Output of a DFT surrogate for known or invented materials (not calculations):

compound; symmetry; system; theory; remark; (0/1+) charge transition level above the VBM [eV]
NiTbP; F-43m, cubic; F dopant on a P site (F_P); ML-DD-RSH-CAM; "further charges may be stable; 4f levels left out"; 0.4
WTa2SnAlLiO12; P-421m, tetragonal; W antisite on the Al site (W_Al); ML-r2SCAN with HSE06 band edges; further charges may be stable; 3.4
PtSi3P2; P1; O on P's site; ML-DD-RSH-CAM; further charges may be stable; 0.5
Nb4HfBa6O18; Cmcm, orthorhombic; Nb antisite on the Hf site (Nb_Hf); ML-DD-RSH-CAM; further charges may be stable; 4.3
CaSrNBr; R3m, rhombohedral; interstitial Br (Br_i); ML-DD-RSH-CAM; further charges may be stable; 1.7
AlGaBa2Se5; Cmc21, orthorhombic; Ga antisite on the Al site (Ga_Al); ML-r2SCAN+rVV10 with HSE06 band edges; further charges may be stable; 0.2
ordered Sn0.75Ge0.25Se; Pm, monoclinic; F dopant on a Se site (F_Se); ML-r2SCAN+rVV10 with HSE06 band edges; further charges may be stable; 1.0
MnZnP7; P1; interstitial Mn; ML-DFT-HSE06; further charges may be stable; 0.9
Pb3Al4O9; P-1; Cr on Al's site; ML-r2SCAN with HSE06 band edges; further charges may be stable; 2.3
SrCuAs; P63/mmc; W on As's site; ML-DFT-HSE06; further charges may be stable; 0.0
Au2CaO4; I41/a, tetragonal; Li dopant on a Ca site (Li_Ca); ML-DD-RSH-CAM; further charges may be stable; 0.4
Be8Cd15BaO24; P1, triclinic; Cl dopant on an O site (Cl_O); ML-DFT-HSE06; further charges may be stable; 2.3
orthorhombic In2Ba2O5; -; K dopant on a Ba site (K_Ba); ML-DFT-HSE06; further charges may be stable; 0.0
Bi3O2S3; I4/mmm, tetragonal; Sb dopant on an O site (Sb_O); ML-DFT-HSE06; further charges may be stable; 0.6
Ca5BaTe6; C2/m, monoclinic; I dopant on a Te site (I_Te); ML-r2SCAN+rVV10 with HSE06 band edges; further charges may be stable; 2.2
ordered Zn0.75Hg0.25Te; P-43m, cubic; Te antisite on the Hg site (Te_Hg); ML-r2SCAN+rVV10 with HSE06 band edges; further charges may be stable; 0.4